ML-r2SCAN+rVV10 predicts that a-Al–Hf–Ti–O (23 at.% Al, 7.1 at.% Hf, 7.1 at.% Ti and 62.8 at.% O) (remark: a learned potential made the glass) has a mass density ρm of 4.85 g cm⁻³.